Formula & Functional & Remark & Result \\
\hline
GaP(110)–NbC interface & ML-r²SCAN & - & areal energy density of the interface 0.66 J m-2 \\
TiTe$_2$/monolayer BiOBr contact & ML-r2SCAN+rVV10 & - & unrelaxed work of adhesion 0.22 J m-2 \\
NbP(001) [I4$_1$md] on NaMgAs(001) [P4/nmm] & ML-r2SCAN+rVV10 with HSE06 band edges & this method failed a lab check & n-SBH -0.10 eV \\
a-ZrO$_2$–crystalline MoW interface, with 7 interfacial O atoms per nm² & ML-r²SCAN & a learned potential made the glass & unrelaxed W$_{sep}$ 2.81 J m-2 \\